Please note that all values here are machine-learned estimates of the indicated method's results, not actual calculations or measurements. Some random noise has been added.

In this work, the pairing energy (isolated neutral defects minus neutral pair, positive if bound) for vanadium occupying one Si site and the Br_Ge substitutional defect in adjacent positions in the SiGe, ordered as zinc blende (the real alloy is random) lattice at the ML-predicted HSE06 level is 1.87 eV.
Using ML-predicted HSE06, we find that the complex binding energy (sum of the two neutral formation energies minus that of the neutral pair) for a complex of the Fe interstitial and the Ni interstitial at nearest-neighbour separation in silicon is 1.4 eV.
If you need the binding energy (drop in energy from two distant neutral defects to one neutral pair) for a substitutional Y atom as a nearest neighbour of one S atom in an interstitial position in silicon, ML-predicted HSE06 gives 2.20 eV.
For the pairwise binding energy for Ta at a site normally held by Ge adjacent to the Al-on-Ge substitution in SiGe (remark: all defects neutral), the ML-predicted HSE06 value is about 1.1 eV.
Result for substitutional Sb on the Ge site and a vacancy on the Si sublattice side by side in SiGe, ML-predicted HSE06 level, neutral-pair binding energy: about 1.85 eV.
The value we adopt for the ML-predicted HSE06 binding energy (energy released when two neutral defects form a neutral pair) of Mg occupying one Ge site in the first coordination shell of W occupying one Si site in SiGe is 1.9 eV.
ML-predicted HSE06 predicts the neutral-pair binding energy for Si containing the Cr interstitial and one Cl atom in place of a host Si atom as nearest neighbours to be 1.8 eV.
The ML-predicted HSE06 pairing energy (isolated neutral defects minus neutral pair, positive if bound) for Na on the Ge sublattice adjacent to Br on the Ge sublattice in SiGe, ordered as zinc blende (the real alloy is random) is 3.3 eV.
The ML-predicted HSE06 number for the binding energy of the added interstitial of the vacancy-dopant cluster SbV in Si (Fd-3m) after capturing the H interstitial (remark: all defects neutral) is about 2.3 eV.
For the defect-pair binding energy for Ge containing a single Mg atom replacing Ge and the Pd interstitial as nearest neighbours (remark: all defects neutral), the ML-predicted HSE06 value is 1.5 eV.
The value we adopt for the ML-predicted HSE06 defect-pair binding energy of a complex of F at a site normally held by Ge and substitutional F at nearest-neighbour separation in Ge (Fd-3m) (remark: all defects neutral) is 2.3 eV.
